Estimates, from a fitted model

Columns: ML-estimated bulk modulus [GPa]; ML-estimated average atomic volume [Å³]; ML-estimated Young modulus [GPa]
In0.8Pb0.2 is 38.0, 27, 17.7
Sn3P4 is 47.1, 22, 77
Ru3O is 263, 12.4, 248
Pt2Ce is 159, 19.3, 168
Re3O7F7 (#159) is 14.2, 15.2, 26.8
KSbTe2 is 24.1, 35, 33.5
SnAl6 is 71, 18.3, 72
Au6Nb5 is 185, 17.2, 193
Rb3PO4 is 36.6, 18.5, 37.0
LiRbSi2S5 (#14) is 19.6, 24, 27.7
Ta0.154Ti0.846Al0.906Cr0.094 is 127, 16.2, 192
P0.94As0.06O2 (I41/a) is 28.4, 13.3, 46.0
PdDy4Cs6Cl20 is 16.1, 32, 21.9
ErSiRh3 is 179, 15.4, 210
Al4Na is 51, 21, 51
Co7Pd6 is 188, 12.9, 197
Mn4LaSb12 is 64, 25, 97
CoS0.98O0.02 is 105, 13.7, 145
Co0.6Cu0.4H is 146, 7.0, 182
Mg3As1.0925Ge0.4Bi0.4975Te0.01 is 52, 23, 65
Hg7MgSe8 is 53, 28, 38.0
Ca2C0.85Si0.15 is 48.3, 24, 60
MnTaAsO is 122, 14.3, 150
CaCl2O6 is 24.6, 14.9, 32.5